Surrogate-model predictions

Compound, Theory, Remark, Work of separation [J/m²]
cobalt aluminide (110) on a scandium antimonide (100) substrate, estimated r2SCAN+rVV10, -, 2.1
yttrium monosilicide (111) on a KNdTe₂ (10-11) substrate, estimated r2SCAN+rVV10, this method failed a lab check: work of separation, 0.61
tantalum oxynitride (100) on a xenon (111) substrate, estimated r2SCAN+rVV10, -, 0.25
P213 CoSi(110) on Pm-3m Ni3Ge(110), estimated r2SCAN+rVV10, -, 4.52
R-3m RbSmS2(10-14) on P-3m1 Mg3Sb2(10-11), estimated r2SCAN+rVV10, -, 0.73
Pt₂B (0001) on a scandium dodecaboride (110) substrate, estimated r2SCAN+rVV10, -, 4.07
potassium iodide (110) on a Bi₂TeO₅ (100) substrate, estimated r2SCAN+rVV10, -, 0.26
Hf(0001) on SiC(110) (zinc blende structure), estimated r2SCAN+rVV10, this method failed its lab check, 4.1
NaScO₂ (0001) on a strontium orthovanadate (0001) substrate, estimated r2SCAN+rVV10, -, 1.65
4H SiC(0001)B on Fm-3m ZrO2(111), estimated r2SCAN+rVV10, -, 2.46
lanthanum dihydride (111) on a potassium hydride (100) substrate, estimated r2SCAN+rVV10, this method failed a lab check: work of separation, 0.36
Zr₂InN (0001) on a strontium carbonate (100) substrate, estimated r2SCAN+rVV10, this method failed a lab check: work of separation, 1.33